Machine-learning estimates, not calculations

wurtzite GaN (P63mc), single As atom replacing Ga next to Fe at a site normally held by Ga
functional: estimated HSE06
remark: shallow levels aren't counted
transition level above valence band (+1/0): 2.86 eV

diamond cubic Si, C on the Si sublattice directly beside one K atom in place of a host Si atom
functional: ML-predicted HSE06
remark: shallow levels aren't counted
+1/0 level relative to the VBM: 0.43 eV

monoclinic HfO2, Ba_Hf-Co_i pair
functional: estimated HSE06
remark: shallow levels aren't counted
transition level for -2/-3 relative to the VBM: 5.39 eV

bixbyite In2O3, substitutional Mn on the In sublattice paired with an extra, interstitial C atom
functional: ML-predicted HSE06
remark: shallow levels aren't counted
(+1/0) level measured from the valence band maximum: 2.35 eV

3C-SiC, S on Si's site next to Sb on C's site
functional: surrogate HSE06
remark: shallow levels aren't counted
+2/+1 charge-state transition energy above the VBM: 0.99 eV

β-Si3N4 (P63/m), I on N's site next to Zn on Si's site
functional: ML-predicted HSE06
remark: shallow levels aren't counted
position of the 0/-2 level above the VBM: 4.61 eV

wurtzite AlN, Fe on Al's site next to Ga on Al's site
functional: ML-predicted HSE06
remark: shallow levels aren't counted
ε(0/-1) referenced to the valence band edge: 3.39 eV

Hf0.5Zr0.5O2 in hafnia's polar orthorhombic form, with Hf and Zr in alternate (001) planes, In_Zr-Fe_i complex
functional: ML-estimated HSE06
remark: shallow levels aren't counted
energy of the +2/+1 transition above the valence band top: 2.09 eV

B4 ZnO, C on Zn's site next to C on Zn's site
functional: ML-HSE06
remark: shallow levels aren't counted
+1/0 charge-state transition energy above the VBM: 2.29 eV

m-ZrO2, first-neighbour pair formed by a single Nb atom replacing Zr and Ta on the Zr sublattice
functional: surrogate HSE06
remark: shallow levels aren't counted
ε(0/-1) referenced to the valence band edge: 4.74 eV

bixbyite Y2O3, Nb on Y's site next to interstitial F
functional: surrogate HSE06
remark: shallow levels aren't counted
E(+2/+1) − E_VBM: 0.54 eV

cubic Sc2O3, Mn interstitial with an extra Fe atom between lattice sites as its nearest neighbour
functional: surrogate HSE06
remark: shallow levels aren't counted
location of ε(+1/0) above the valence band edge: 4.17 eV

bulk 2H-WSe2, P_Se substitution next to interstitial Mn
functional: surrogate HSE06
remark: shallow levels aren't counted
thermodynamic +1/0 level above the valence band: 1.21 eV

rutile GeO2 (P42/mnm), nearest-neighbor pair of a vacancy on the germanium site and zirconium on the germanium site
functional: ML-predicted HSE06
remark: shallow levels aren't counted
position of the +1/0 level above the VBM: 0.17 eV

crystalline InGaZnO4, with Ga and Zn ordered in rows, potassium in place of one gallium atom paired with interstitial sodium
functional: ML-estimated HSE06
remark: shallow levels aren't counted
0/-1 ionization level above the VBM: 0.92 eV

diamond, interstitial Cu atom immediately neighbouring substitutional O on the C site
functional: surrogate HSE06
remark: shallow levels aren't counted
0/-1 ionization level above the VBM: 3.2 eV

β-Ga2O3 (C2/m), Cr_i-F_i pair
functional: ML-HSE06
remark: shallow levels aren't counted
location of ε(+2/+1) above the valence band edge: 1.75 eV

zinc-blende SiGe (F-43m), nearest-neighbor pair of interstitial hydrogen and iron on the germanium site, an ordered alloy
functional: surrogate HSE06
remark: shallow levels aren't counted
transition level above valence band (0/-1): 0.56 eV

cubic BN, S-on-N substitution directly beside a single Cl atom replacing N
functional: ML-predicted HSE06
remark: shallow levels aren't counted
position of the +3/+1 level above the VBM: 4.1 eV

2H-MoS2, Nb substituting for Mo and the Na_Mo substitutional defect on neighbouring sites
functional: ML-predicted HSE06
remark: shallow levels aren't counted
ε(-1/-2) − E_V: 0.43 eV

α-Al2O3, Br on O's site next to C on Al's site
functional: estimated HSE06
remark: shallow levels aren't counted
+3/+2 ionization level above the VBM: 0.31 eV

zinc-blende GaAs, nearest-neighbor pair of Y at a Ga site and Cl replacing an As atom
functional: ML-estimated HSE06
remark: shallow levels aren't counted
position of the +2/+1 level above the VBM: 0.92 eV

α-quartz SiO2, nearest-neighbor pair of a sulfur atom occupying an oxygen site and beryllium substituting for silicon
functional: estimated HSE06
remark: shallow levels aren't counted
0/-1 ionization level above the VBM: 3.97 eV

HfSiO4 (I41/amd), La_Hf substitutional defect as a nearest neighbour of As on the Hf sublattice
functional: ML-estimated HSE06
remark: shallow levels aren't counted
ε(+2/+1) referenced to the valence band edge: 0.02 eV